These calculated values have been blurred a little, so none is exact.

Entry for Fe(i) diffusion in β-silicon nitride (q=+1, unpaired electrons: 3): approximate HSE06 hybrid DFT migration barrier (along [0 0 1]) = about 0.7 eV.
Approximate HSE06 hybrid DFT predicts the migration barrier (in all three dimensions) for Ni migration by the interstitial mechanism in GaSb (F-43m, zinc-blende, charge 0) to be about 0.6 eV.
Approximate HSE06 hybrid DFT | Ta(i) diffusion in rutile germanium dioxide (q=+3) | migration barrier (along [0 0 1]) | about 2.6 eV
Turning to Ru(i) diffusion in wurtzite aluminum nitride (q=+2), the approximate r2SCAN meta-GGA migration barrier (within the (0 0 1) plane) amounts to about 3.17 eV.
This section concerns Ti(i) diffusion in monoclinic hafnium oxide (q=+4), whose migration barrier (along [1 0 1]) in approximate r2SCAN meta-GGA is about 1.71 eV.
